Machine-learning estimates, not calculations

## hexagonal NbN(101̄1)/CoGa₃(111) junction
surrogate r²SCAN+rVV10 results
W_sep: 3.07 J/m2

## BaPdS₂(110)/ZnSiAs₂(101) junction
surrogate r²SCAN+rVV10 results
W_sep: 0.51 J/m2